Estimates, from a fitted model

HfO exhibits an ML-estimated elastic constant c44 of 137 GPa.